These calculated values have been blurred a little, so none is exact

When K migration by the interstitial mechanism in Y3Al5O12 in Ia-3d (garnet, charge +1) is calculated with approximate r2SCAN (remark: 1 of the search's elastic bands or relaxations gave no result, which could hide a lower path), the 3D migration energy barrier Em is 1.38 eV. We ran approximate r2SCAN on Mg migration by the vacancy mechanism in Ni in Fm-3m (fcc, on Ni's site, paired with a vacancy of Ni) and found that its 3D migration energy barrier Em is 1.25 eV. We ran approximate r2SCAN on interstitial bromine (Br_i) diffusion in rutile O2Ti in P42/mnm, #136 (q=-1) (remark: In r2SCAN another form that isn't compact lies up to 0.2 eV below the one that the barrier counts from; The lowest form's or the saddle's largest moves, in the smaller cell and then in HSE06, add up to over 0.8 Å, so HSE06's value is less sure) and found that its 3D migration energy barrier Em is 0.89 eV. We ran approximate r2SCAN on N migration by the vacancy mechanism in InP in F-43m (zinc-blende, on P's site, paired with a vacancy of P, charge -1) and found that its 3D migration energy barrier Em is 1.28 eV. We ran approximate r2SCAN on interstitial gold (Au_i) diffusion in rhombohedral AlLaO3 in R-3c, #167 (q=-1) and found that its 2D migration barrier in the (1 -1 2) plane is 0.81 eV. When interstitial nickel (Ni_i) diffusion in fluorite-type CaF2 in Fm-3m, #225 (q=+2, unpaired electrons: 2) is calculated with approximate HSE06, the 3D migration energy barrier Em is 2.24 eV. When interstitial hydrogen (H_i) diffusion in SeZn (q=+1) is calculated with approximate HSE06, the 3D migration energy barrier Em is 0.66 eV. When interstitial iron (Fe_i) diffusion in cuprite Cu2O in Pn-3m, #224 (q=+1, unpaired electrons: 3) is calculated with approximate r2SCAN (remark: The search reached its limit of time before it had tried every likely hop, so a lower path is likelier than usual; The lowest form's or the saddle's largest moves, in the smaller cell and then in HSE06, add up to over 0.8 Å, so HSE06's value is less sure), the 3D migration energy barrier Em is 0.82 eV. When interstitial calcium (Ca_i) diffusion in β-Ga2O3 in C2/m, #12 (q=+2) is calculated with approximate HSE06, the migration barrier along [0 1 0] is 0.28 eV. When interstitial copper (Cu_i) diffusion in corundum Al2O3 in R-3c, #167 (q=+1) is calculated with approximate HSE06, the 2D migration barrier in the (0 0 1) plane is 1.5 eV. We ran approximate r2SCAN on interstitial boron (B_i) diffusion in zircon-type O4SiZr in I41/amd, #141 (q=+3) and found that its migration barrier along [0 0 1] is 0.82 eV. When interstitial helium (He_i) diffusion in monoclinic HfO2 in P21/c, #14 (q=0) is calculated with approximate r2SCAN, the 2D migration barrier in the (1 0 0) plane is 2.17 eV. When Mg migration by the interstitial mechanism in YOF in R-3m (rhombohedral, charge +2) is calculated with approximate HSE06 (remark: The lowest form's or the saddle's largest moves, in the smaller cell and then in HSE06, add up to over 0.8 Å, so HSE06's value is less sure), the 3D migration energy barrier Em is 2.49 eV. When Mg migration by the interstitial mechanism in GaN in P63mc (wurtzite, charge +2) is calculated with approximate r2SCAN, the 3D migration energy barrier Em is 1.91 eV. We ran approximate r2SCAN on interstitial hafnium (Hf_i) diffusion in bulk 2H-Se2W in P63/mmc, #194 (q=+2, unpaired electrons: 2) (remark: r2SCAN's barrier changed by -0.15 eV from the smaller supercell to the larger, so it may not be converged in the cell's size) and found that its 2D migration barrier in the (0 0 1) plane is 1.15 eV. When vacancy-assisted diffusion of substitutional aluminum on cadmium sites in CdTe (q=-1) is calculated with approximate r2SCAN, the 3D migration energy barrier Em is 1.63 eV. We ran approximate r2SCAN on vacancy-assisted diffusion of substitutional ruthenium on titanium sites in hcp Ti in P63/mmc, #194 and found that its 3D migration energy barrier Em is 0.97 eV. When interstitial nitrogen (N_i) diffusion in wurtzite BeO in P63mc, #186 (q=-3) is calculated with approximate r2SCAN, the 3D migration energy barrier Em is 3.2 eV. When vacancy-assisted diffusion of substitutional sulfur on nitrogen sites in orthorhombic N2OSi2 in Cmc21, #36 (q=+2) is calculated with approximate r2SCAN (remark: At the highest saddle the closed shell isn't the lowest electronic state), the migration barrier along [0 0 1] is 4.66 eV. We ran approximate r2SCAN on N migration by the interstitial mechanism in SnO2 in P42/mnm (rutile, charge +3) and found that its migration barrier along [0 0 1] is 0.95 eV. When Ge migration by the vacancy mechanism in GaSb in F-43m (zinc-blende, on Ga's site, paired with a vacancy of Ga, charge -2) is calculated with approximate r2SCAN, the 3D migration energy barrier Em is 1.58 eV. We ran approximate r2SCAN on interstitial gold (Au_i) diffusion in TeZn (q=-1) and found that its 3D migration energy barrier Em is 0.55 eV. We ran approximate r2SCAN on interstitial sulfur (S_i) diffusion in diamond-cubic C in Fd-3m, #227 (q=0) and found that its 3D migration energy barrier Em is 3.55 eV. When vacancy-assisted diffusion of substitutional tantalum on germanium sites in rutile GeO2 in P42/mnm, #136 (q=-3) is calculated with approximate r2SCAN, the migration barrier along [0 0 1] is 3.98 eV. When interstitial platinum (Pt_i) diffusion in 4H-CSi in P63mc, #186 (q=+2) is calculated with approximate HSE06, the 2D migration barrier in the (0 0 1) plane is 2.34 eV. We ran approximate r2SCAN on vacancy-assisted diffusion of substitutional gallium on silicon sites in Si (q=0, unpaired electrons: 1) and found that its 3D migration energy barrier Em is 1.36 eV. We ran approximate HSE06 on interstitial iron (Fe_i) diffusion in ordered crystalline GaInO4Zn in P2/m, #10 (q=+3, unpaired electrons: 5) and found that its migration barrier along [0 1 0] is 1.22 eV.